Output of a DFT surrogate:

[ML-r2SCAN+rVV10] BiCuHg₃(010) (space group Cmcm): work function = 4.20 eV